Estimated by a model fitted to DFT

Zr2Si (001) [I4/mcm] deposited on MgSe2 (100) [Pa-3] | estimated r2SCAN+rVV10 (remark: this method failed a lab check: work of separation) | work of separation 3.47 J/m2
LaSe (100) [Fm-3m] deposited on Ti2InN (0001) [P6_3/mmc] | estimated r2SCAN+rVV10 | work of separation 1.94 J/m2
La (111)/NiSi (011) | estimated r2SCAN+rVV10 (remark: this method has passed no lab check, and failed one on pairs that react) | work of separation 3.13 J/m2
TiO (20-1) [C2/m] deposited on CuAl2 (110) [I4/mcm] | estimated r2SCAN+rVV10 | work of separation 1.97 J/m2
SrSn2As2 (0001) [R-3m] deposited on As2S3 (010) [P2_1/c] | estimated r2SCAN+rVV10 (remark: this method failed a lab check: work of separation) | work of separation 0.32 J/m2
P21/c MoO2(100) on I41md TaAs(001) | estimated r2SCAN+rVV10 | work of separation 3.2 J/m2
FeRh (100) [Pm-3m] deposited on Bi4Ge3O12 (100) [I-43d] | estimated r2SCAN+rVV10 (remark: this method failed a lab check: work of separation) | work of separation 2.26 J/m2
Pm-3m LiTl(100) on Pbcn W2C(111) | estimated r2SCAN+rVV10 | work of separation 2.64 J/m2
Fm-3m Ir(111) on Cmcm TiSi2(021) | estimated r2SCAN+rVV10 | work of separation 4.58 J/m2
InSe (0001) [P-6m2] deposited on La2O3 (0001) [P-3m1] | estimated r2SCAN+rVV10 | work of separation 0.38 J/m2
Sb2Te (0001) [P-3m1] deposited on Se (10-10) [P3_121] | estimated r2SCAN+rVV10 (remark: this method failed a lab check: work of separation) | work of separation 0.27 J/m2
Ba2PdF6 (100) [Cmce] deposited on Ba2In2O5 (100) [Ima2] | estimated r2SCAN+rVV10 | work of separation 1.81 J/m2
WC (11-20) [P-6m2] deposited on PtGe2 (010) [Pnnm] | estimated r2SCAN+rVV10 | work of separation 2.98 J/m2
NbRh3 (100) [Pm-3m] deposited on FeNi3 (110) [Pm-3m] | estimated r2SCAN+rVV10 | work of separation 4.72 J/m2
PbF2 (111) [Fm-3m] deposited on CdSe (0001)B [P6_3mc] | estimated r2SCAN+rVV10 | work of separation 0.59 J/m2
Ir (001)/MoSi-terminated Mo3Si (001) | estimated r2SCAN+rVV10 (remark: this method has passed no lab check, and failed one on pairs that react) | work of separation 5.35 J/m2
SmRh (111) [Pm-3m] deposited on Na (100) [Im-3m] | estimated r2SCAN+rVV10 | work of separation 1.36 J/m2
Imm2 Cu2SnTe3(010) on Pm-3m LaZn(110) | estimated r2SCAN+rVV10 | work of separation 1.48 J/m2
MgB2 (10-11) [P6/mmm] deposited on ScTaO4 (110) [P2/c] | estimated r2SCAN+rVV10 (remark: this method failed a lab check: work of separation) | work of separation 1.21 J/m2
Mo2GaC (10-10) [P6_3/mmc] deposited on ScB12 (110) [Fm-3m] | estimated r2SCAN+rVV10 | work of separation 2.64 J/m2
P63/mmc Tc(10-10) on Pnma SrCaSi(001) | estimated r2SCAN+rVV10 (remark: this method failed a lab check: work of separation) | work of separation 2.39 J/m2
Fm-3m HoAs(100) on I-43m Ca4Al6O13(100) | estimated r2SCAN+rVV10 (remark: this method failed a lab check: work of separation) | work of separation 0.97 J/m2
I4/m Ti4O5(100) on Fm-3m NdTe(100) | estimated r2SCAN+rVV10 | work of separation 1.61 J/m2
HoAs (100) [Fm-3m] deposited on BeO (11-20) [P6_3mc] | estimated r2SCAN+rVV10 (remark: this method failed a lab check: work of separation) | work of separation 0.61 J/m2
RbAlF4 (001) [P4/mbm] deposited on BeS (100) [F-43m] | estimated r2SCAN+rVV10 | work of separation 0.15 J/m2
CuAlTe2 (001) [I-42d] deposited on Te (10-10) [P3_121] | estimated r2SCAN+rVV10 | work of separation 0.56 J/m2
CoSi2 (111) [Fm-3m] deposited on WB (001) [I4_1/amd] | estimated r2SCAN+rVV10 | work of separation 3.44 J/m2
PrMg2 (110) [Fd-3m] deposited on Zr (0001) [P6_3/mmc] | estimated r2SCAN+rVV10 | work of separation 2.45 J/m2
RuP2 (010) [Pnnm] deposited on CdSe (0001)A [P6_3mc] | estimated r2SCAN+rVV10 | work of separation 0.96 J/m2
ScNbO4 (110) [P2/c] deposited on Ba2ZrS4 (001) [I4/mmm] | estimated r2SCAN+rVV10 | work of separation 0.81 J/m2
CsCl (100) [Pm-3m] deposited on Cu2CdSnS4 (001) [I-42m] | estimated r2SCAN+rVV10 | work of separation 0.38 J/m2
RuAl(110) on KMgF3(110) (cubic perovskite structure) | estimated r2SCAN+rVV10 (remark: this method failed a lab check: a work of adhesion's change between two substrates) | work of separation 0.56 J/m2